# A fitted model's guesses for materials that may not exist (not first-principles results)

- monoclinic Cu3K3S8Ta2 (C2, no. 5): ML-r2SCAN+rVV10 and r2SCAN elastic tensor component C44 5 GPa